Estimated by a model fitted to DFT

interface between Fe (110) and TiSi (110) by surrogate r2SCAN+rVV10 (remark: this method has passed no lab check, and failed one on pairs that react) => work of separation 3.5 J/m²
P63/mmc Tc(10-10) on P63/mmc Sr(10-10) by surrogate r2SCAN+rVV10 => work of separation 2.3 J/m²
film of Ti5Si4 (001) on TiTc (100) by surrogate r2SCAN+rVV10 => work of separation 5.7 J/m²
film of RhSi (110) on KNdTe2 (10-14) by surrogate r2SCAN+rVV10 (remark: this method failed a lab check: work of separation) => work of separation 0.9 J/m²
film of CuAl2 (101) on CaMoO4 (101) by surrogate r2SCAN+rVV10 (remark: this method failed a lab check: work of separation) => work of separation 0.8 J/m²
film of PbSe (110) on Bi2Sn2O7 (110) by surrogate r2SCAN+rVV10 => work of separation 0.4 J/m²
film of Ti2GaC (0001) on Cu (110) by surrogate r2SCAN+rVV10 => work of separation 4.1 J/m²
film of Nb4AlC3 (0001) on LaH2 (111) by surrogate r2SCAN+rVV10 => work of separation 2.2 J/m²
film of Au (100) on PtSi (100) by surrogate r2SCAN+rVV10 => work of separation 2.7 J/m²
film of Nb3Si (100) on SiO2 (100) [P41212] by surrogate r2SCAN+rVV10 (remark: this method failed a lab check: work of separation) => work of separation 2.6 J/m²
interface between Pt3Sn (111) and C49-structured TiSi2 (111) by surrogate r2SCAN+rVV10 (remark: this method has passed no lab check, and failed one on pairs that react) => work of separation 3 J/m²
film of TaB2 (10-11) on AuZn (100) by surrogate r2SCAN+rVV10 => work of separation 2.5 J/m²